These calculated values have been blurred a little, so none is exact

When N on O's site next to a vacancy of O in HfZrO4 [Pc] (an ordered alloy) is calculated with approximate HSE (remark: a level of N_O–v_O may be missing), the trap level Et − Ev (+/3+) is 1.76 eV. When Mg on Hf's site next to Sn on Hf's site in monoclinic HfO2 [P21/c] is calculated with approximate HSE, the pairing energy ((Mg_Hf–Sn_Hf)⁴⁻ formed from Mg_Hf²⁻ + Sn_Hf²⁻, > 0 is attractive) is -0.6 eV. When a nearest-neighbor O_N–B_Ga pair in GaN is calculated with approximate HSE, the pairing energy (neutral pair from neutral constituents, > 0 is attractive) is 0.64 eV. When Y on Zr's site next to Y on Zr's site in monoclinic ZrO2 [P21/c] is calculated with approximate HSE, the pairing energy ((Y_Zr–Y_Zr)²⁻ formed from Y_Zr⁻ + Y_Zr⁻, > 0 is attractive) is -0.17 eV. When interstitial H next to interstitial N in 4H-SiC [P63mc] is calculated with approximate HSE (remark: N_i can rearrange into a lower defect), the pairing energy (neutral pair from neutral constituents, > 0 is attractive) is 3.6 eV. When a nearest-neighbor In_Si–In_Si pair in Si is calculated with approximate HSE, the pairing energy ((In_Si–In_Si)⁰ formed from In_Si⁰ + In_Si⁰, > 0 is attractive) is 1.54 eV. When Feᵢ migration in AlN (doubly positive) is calculated with approximate HSE (remark: At the highest saddle the closed shell isn't the lowest electronic state; If the spin changes on the way, to 4 unpaired electrons, the barrier in r2SCAN could be as low as 1.30 eV; In HSE06 the form with 4 unpaired electrons is 0.10 eV lower, and its own barrier is 1.11 eV; If the spin changes on the way, to 2 unpaired electrons, the barrier in r2SCAN in the smaller cell could be as low as 1.97 eV), the migration barrier within the (0 0 1) plane is 3.79 eV. We ran approximate HSE on Mg on Al's site next to a vacancy of Al in theta-Al2O3 [C2/m] (remark: the host may rearrange around Mg_Al–v_Al(+1); Mg_Al–v_Al can rearrange into a lower defect) and found that its trap depth Ec − Et (-/+) is 5.44 eV.